All results below come from a machine-learned surrogate that estimates what the named method would give; none is a calculation or measurement. Some random noise has been added.

At the estimated DFT-r2SCAN level, the work of separation after relaxation for an overlayer of Ag(111) on LaInO3(010) with Cr at a dose of 1.1e15 cm^-2 at the buried interface (remark: not checked against measurements) is 1.6 J/m2.
The table lists the estimated DFT-HSE06 trapping energy (energy released when the neutral cluster binds one more neutral interstitial) for the defect in diamond-cubic Ge (Fd-3m) made by adding an interstitial N atom to a monovacancy with three B substituted in its first shell as 4.03 eV.
For In(101) bonded to N-terminated tungsten carbide-type TaN(0001) with N at 7.5 atoms per nm² in between (remark: this method has passed no lab check, and failed one on pairs that react), we find the estimated r2SCAN+rVV10 relaxed film-substrate work of separation to be about 1.8 J/m2.
System: a complex of Ca-site In and F-site Te (InCa–TeF) in cubic calcium fluoride (Fm-3m); functional: estimated DFT-HSE06; binding energy (positive if they attract) (between neutral defects): about 5.4 eV.
According to estimated DFT-HSE06, the binding energy (positive if they attract) (between neutral defects) for interstitial Ag next to interstitial Ti in bixbyite In2O3 (Ia-3) equals 0.45 eV.
For a pair made of Ba replacing Ti and Re replacing Ti in rutile TiO$_2$ (P4$_2$/mnm), estimated DFT-HSE06 gives the pairing energy for neutral pair from neutral constituents (positive if bound) as 2.3 eV.
Here the work of separation for a layer of Au(111) on a substrate of PdCoO2(01-12) with Cl at a coverage of 0.75 ML sandwiched between them (remark: this method has passed no lab check, and failed one on pairs that react) is given by estimated r2SCAN+rVV10 as 1.34 J/m2.
The estimated DFT-HSE06 number for the Eb (neutral defects, positive if bound) of substitutional nitrogen adjacent to an aluminum interstitial in diamond-cubic germanium (Fd-3m, cubic) is about 3.43 eV.
The pairing energy for neutral pair from neutral constituents (isolated defects minus complex) for Pd at a substitutional site neighboring Cl in an interstitial position ($\mathrm{Pd_{Ge}}$–$\mathrm{Cl_{i}}$) in diamond-cubic Ge (Fd-3m, cubic), according to estimated DFT-HSE06, is about 1.0 eV.
The estimated DFT-HSE06 prediction for the binding energy (neutral pair from neutral constituents, positive means attraction) of the O_P–Te_P complex in zinc-blende GaP (F-43m) is 0.67 eV.
Estimated binding energy of the complex (energy released on pairing) for neutral pair from neutral constituents for a vacancy of O next to Pd on Sn's site in rutile SnO2 (P42/mnm) (estimated DFT-HSE06): about 2.23 eV.
The short answer is that the estimated DFT-r2SCAN interfacial work of separation (both surfaces relaxed, impurity retained by the one that binds it more strongly) for a film of W(110) on LaAlO3(10-14) with Si at a dose of 1.1e15 cm^-2 at the interface (remark: not checked against measurements) is 1.4 J/m2.
For substitutional In on the Si site in the interfacial region of Y3Si5 (AlB2 type with ordered vacancies)/SiGe(001) (remark: an idealized interface), estimated DFT-r2SCAN gives the segregation energy per atom (most stable interface position minus a position inside the semiconductor) as -0.9 eV.
What does estimated DFT-r2SCAN give for the solute segregation energy (energy with the dopant at its preferred interface site less that with it in the semiconductor) of the In-on-Ge substitution sitting between the NiSi2 film and the Ge(001) surface (remark: an idealized interface)? -0.87 eV.
The estimated DFT-r2SCAN segregation energy (negative when the best interface site is more stable than a site inside the semiconductor) for C on a host lattice site at the Ru/Ge(110) interface (remark: an idealized interface) is -0.8 eV.
The estimated DFT-r2SCAN data give the relaxed separation work (lower of the values for leaving the impurity on the film or on the substrate) for Pb(111) bonded to RuB2(110) with H at a coverage of 1.10 ML in between (remark: not checked against measurements) as 0.4 J/m2.
